Estimated by a model fitted to DFT

Pnma MoGe2(001) on P4/nmm Ba2OTe(001) by ML-r²SCAN+rVV10 (remark: this method failed a lab check: work of separation) → work of interfacial separation 0.69 J m-2
Sc2C(10-10) [P-3m1]/BaPdS2(110) [Cmcm] stack by ML-r²SCAN+rVV10 (remark: this method failed a lab check: work of separation) → work of interfacial separation 2.44 J m-2
NbTe2(20-1) [C2/m]/ZrNi3(10-10) [P63/mmc] stack by ML-r²SCAN+rVV10 → work of interfacial separation 1.91 J m-2
Ce(001) on top of Sn-terminated Ti2SnC(0001) by ML-r²SCAN+rVV10 (remark: this method has passed no lab check, and failed one on pairs that react) → work of separation (WoS) 2.81 J m-2